Estimates for ideal, clean interfaces

Crystal	Method	Remark	Work of separation [J/m²]
TaIr3(100) on a tetragonal yttrium disilicide (101) substrate	surrogate r2SCAN+rVV10	-	5
Cmcm ScSi(010) on Pm-3m HoRh(111)	surrogate r2SCAN+rVV10	-	3.01
Zn(0001) on VSi2(11−21) (C40 structure)	surrogate r2SCAN+rVV10	this method has passed no lab check, and failed one on pairs that react	1.78
Fm-3m ScB12(100) on I4/mmm TaNi2(110)	surrogate r2SCAN+rVV10	-	4.41
copper monotelluride (001) on a RbLuSe2(10-14) substrate	surrogate r2SCAN+rVV10	this method failed a lab check: work of separation	0.36
FeNi3(111) on a boron arsenide (110) substrate	surrogate r2SCAN+rVV10	this method failed a lab check: work of separation	2.66
Nb5Se4(110) on a zirconium silicon selenide (001) substrate	surrogate r2SCAN+rVV10	-	0.67
Fm-3m CoSi2(111) on C2/m AlNbO4(20-1)	surrogate r2SCAN+rVV10	this method failed a lab check: work of separation	0.69
titanium diboride (10-11) on a cobalt distannide (101) substrate	surrogate r2SCAN+rVV10	-	2.21
NbGa3(001) on a germanium selenide (001) substrate	surrogate r2SCAN+rVV10	this method failed a lab check: work of separation	0.95
Fd-3m PrMg2(111) on Fm-3m KCl(100)	surrogate r2SCAN+rVV10	this method failed a lab check: work of separation	0.32
anti-CdI2-structured tantalum hemicarbide (01−11) with a nickel(001) overlayer	surrogate r2SCAN+rVV10	this method has passed no lab check, and failed one on pairs that react	4.46